All results below come from a machine-learned surrogate that estimates what the named method would give; none is a calculation or measurement. Some random noise has been added.

What does ML-HSE06 give for the interstitial trapping energy (energy before capture minus energy after, neutral charge states throughout) of one Hf atom in an interstitial position attached to a complex of one vacancy and four Sb on adjoining lattice sites in germanium? 1.5 eV.
Our ML-HSE06 estimate of the neutral-pair binding energy (positive when the pair is more stable than its separate neutral parts) for a defect pair in SiGe with a vacant Si site next to substitutional Cr on the Si site is about 0.32 eV.
According to ML-HSE06, the binding energy of the added interstitial for W at an interstitial site trapped by the CV complex in Si (Fd-3m) (remark: all defects neutral) equals 4.4 eV.
For a system consisting of Ba occupying one Ge site in the first coordination shell of the Ru interstitial in germanium, the ML-HSE06 defect binding energy (pair and separate parts all uncharged, positive means bound) is 2.7 eV.
In the ML-HSE06 description of a pair of adjacent defects in Si (Fd-3m) comprising an extra Mo atom between lattice sites and Na on the Si sublattice, the association energy (energy released on pairing, with all species neutral) is 2.7 eV.
Note that the ML-HSE06 trapping energy (energy released when the neutral cluster binds one more neutral interstitial) for an interstitial Cu atom trapped by the vacancy-dopant cluster GaV in silicon is 3.6 eV.
